Output of a DFT surrogate for possibly hypothetical materials (not calculations).

| formula | symmetry | method | shear modulus μ [GPa] |
|---|---|---|---|
| Ti$_{5}$C$_{4}$O | Immm, orthorhombic | ML-r2SCAN | 195 |